A fitted model's guesses for possibly hypothetical materials (not calculations):

[ML-r2SCAN+rVV10] C8H9F8O4NiSb in No. 129: separation between the lowest conduction band and the next one of the same spin = 0.01 eV